Approximate values from a learned model for real and hypothetical materials (not simulated directly)

When Nb(110) on top of Ta-ended TaN(101̄1) (tungsten carbide type) is calculated with ML-r2SCAN+rVV10 (remark: this method failed a lab check), the work of separation is 4.3 J/m².